Surrogate-model predictions

formula	space group	system	method	remark	result
germanium	-	C on the Ge site beside an Au atom occupying a Ge site	ML-estimated HSE06	-	pair binding energy at total charge -2 0.25 eV
α-quartz SiO2	-	complex of a Sc atom occupying a Si site and a F_i interstitial	estimated HSE06	-	binding energy (positive if they attract) (Sc_Si(-1) + F_i(-1) → Sc_Si–F_i(-2)) -0.43 eV
diamond cubic Si	Fd-3m	S on the Si sublattice as a nearest neighbour of Ag on the Si sublattice	ML-estimated HSE06	-	binding energy for E_F pinned at the conduction band's bottom 2.25 eV
2H-WS2	-	Ta occupying one W site in the first coordination shell of Ga at a site normally held by S	surrogate HSE06	-	pair binding energy for a Fermi level at the valence band's top 0.81 eV
Si2N2O	Cmc21	Se_O substitutional defect directly beside the Sc-on-Si substitution	ML-predicted HSE06	-	pair binding energy (Sc_Si(-1) + Se_O(0) → Sc_Si–Se_O(-1)) 0.21 eV
β-Ga2O3	C2/m	nearest-neighbor pair of W on the Ga site and Be substituting for Ga	surrogate HSE06	-	complex binding energy for total charge +2 1.42 eV
Al2O3	C2/m	interstitial Ta in charge state +2, θ-phase	estimated HSE06	-	energy barrier for diffusion (excluding formation) 1.15 eV
m-ZrO2	-	nearest-neighbour pair of substitutional Sr on the Zr site and the C interstitial	ML-predicted HSE06	shallow levels aren't counted	-1/-2 ionization level above the VBM 3.48 eV